amorphous Zr$_{0.68}$B$_{0.25}$H$_{0.07}$ (density 2.413 g/cm³) | ML-r2SCAN+rVV10 (remark: a learned potential made the glass) | formation energy per atom -0.11 eV/atom